formula, space group, case, functional, remark, result
tetragonal NaInTe2, P-4m2, "neutral V_Na defect, μ_Na at the Na-rich limit", ML-r2SCAN+rVV10, -, formation energy 2.27 eV
triclinic SrGa2B4O10, P-1, "(010) face, from the bulk band edges", ML-r²SCAN, -, ionization energy 7.17 eV
orthorhombic LuSc5WN8, Immm, -, ML-r2SCAN and r2SCAN+rVV10, -, static k value 69
trigonal LuAl3Se6, P-31c, -, "ML-r2SCAN, quasi-harmonic to first order", -, mean linear thermal expansion coefficient at room temperature from r2SCAN 11.7 ppm/K
NbS2/ML ZrNCl junction, -, -, ML-r2SCAN+rVV10 with HSE06 band edges, this method failed a lab check, barrier height Φ_Bn 1.65 eV
LaYO3(100) with a cubic C(100) overlayer, -, -, ML-r2SCAN+rVV10, this method failed a lab check, separation work 2.47 J/m²
CsRb2AlS3, C2/m, -, ML-HSE06+D3, -, predicted electronic band gap 3.92 eV
orthorhombic K3AsS4 (potassium thioarsenate), Pmn21, "(010) face, from the bulk band edges", ML-r²SCAN, -, ionization energy 4.39 eV
orthorhombic PbI2Cl, Pnma, (100) face, ML-r2SCAN+rVV10, -, surface energy σ 0.19 J/m²
film of Pt(111) on Bi2SiO5(100), -, -, ML-r2SCAN+rVV10 with HSE06 band edges, this method failed a lab check, barrier height Φ_Bn 1.50 eV
"BiInO3/Sr0.5Ba0.5HfO3, (001) orientation, at the in-plane lattice constant of KNbO3", -, -, an ML model of a dielectric-dependent hybrid + SOC, this method failed a lab check, conduction band offset ΔE_c (positive if lower in the first layer) 1.25 eV
Pd(001) on a baddeleyite-structured HfO2(001) substrate, -, -, ML-r2SCAN+rVV10 with HSE06 band edges, -, barrier height Φ_Bn 2.27 eV
trigonal HgZnSe2, P3m1, Zn_Se defect, ML-DD-RSH-CAM, further charges may be stable, acceptor ionization energy (0/1-) 1.39 eV
orthorhombic MgGa2O4 (magnesium gallate), Pnma, "(100) face, from the bulk band edges", ML-r²SCAN, -, ionization energy 6.40 eV
amorphous Ti23.8Ga12.3Y3.6O38N22.3, -, -, ML-r²SCAN, a learned potential made the glass, energy of formation (E_form) -2.05 eV atom⁻¹
"a-Al2O3/Mg3Hf interface, with 2 interfacial O atoms per nm²", -, -, ML-r²SCAN, a learned potential made the glass; this method failed a lab check, effective workfunction Φ_eff 3.35 eV
orthorhombic BeAu2SiS4, I222, -, ML-r²SCAN, -, bulk modulus K 32.8 GPa
amorphous Ta17.6Si15O53.9N13.5, -, -, an ML model of a learned potential, -, density 5.14 g/cm3
YSc7Te24, P-6m2, -, ML-r²SCAN, -, electron-phonon resistivity at 300 K 54 μΩ·cm
orthorhombic KCaPO4, Pnma, (101) face, ML-r²SCAN, -, surface energy σ 0.70 J/m²
hydrogen in ruthenium at 600 K, -, -, ML-r²SCAN, -, grain boundary segregation free energy -0.50 eV
ErAl3C3, P63/mmc, Au on C's site, ML-HSE06, further charges may be stable; 4f levels left out, donor level (1+/0) above E_v 0.58 eV
amorphous silicon aluminum titanium boron oxide (Si0.47Al0.22Ti0.17B0.14O1.82), -, -, ML-r2SCAN+rVV10, a learned potential made the glass, elastic modulus 68 GPa
Sc3CoC4 on H-terminated diamond(001), -, -, ML-r2SCAN with HSE06 band edges, this method failed a lab check, barrier height Φ_Bn 4.60 eV
orthorhombic Zn2AlO2N, Cmc21, Si_Al defect, "an ML model of the study of a defect (r2SCAN, against HSE06's band edges)", further charges may be stable, "defect formation energy (DFE) with E_F at the center of the band gap, under defect-favoring growth conditions -0.63 eV"
monoclinic Y2(GeN2)3, C2/m, "(10-1) face, from the bulk band edges", ML-r²SCAN, -, ionization energy 4.97 eV
amorphous Hf35Ti3.5O30.8N30.8, -, -, ML-r2SCAN+rVV10, a learned potential made the glass, formation energy relative to the pure elements -2.67 eV atom⁻¹
monoclinic Sr4YBi2AlO12, P21/c, -, ML-HSE06, -, clamped-ion dielectric permittivity ε(∞) 4.09
orthorhombic TaWN2, Pnma, -, ML-r²SCAN, -, modulus of rigidity (G) 202 GPa
amorphous Hf23.2Mg20.6O34.9N21.4, -, -, ML-r2SCAN with HSE06's shift, a learned potential made the glass; this method failed a lab check, predicted E_g (Tauc) 3.65 eV
"YAlO3/Pb0.5Ba0.5TiO3, (001) orientation, at the in-plane lattice constant of LaInO3", -, -, an ML model of a dielectric-dependent hybrid + SOC, this method failed a lab check, conduction band offset ΔE_c (positive if lower in the first layer) -2.87 eV
"Ca3WO6(001) with an Al(110) overlayer, fit 3", -, -, ML-r2SCAN+rVV10, this method failed a lab check, separation work 1.53 J/m²